formula & symmetry & functional & predicted onset energy in excess of the band gap E$_{g}$ [eV] \\
\hline
SrPb2S3 & Immm & ML-r²SCAN+rVV10 shifted to the HSE06 gap & 0.088 \\
SnGe$_{7}$Te$_{8}$ & R3m & ML-r²SCAN+rVV10 shifted to the HSE06 gap & 0.227 \\
RbAgGa$_{2}$Br$_{8}$ & P2$_{1}$/m & ML-r²SCAN+rVV10 shifted to the HSE06 gap & 0.361 \\
Co$_{6}$OF$_{11}$ & P1 & ML-r²SCAN+U shifted to the HSE06 gap & 0.111 \\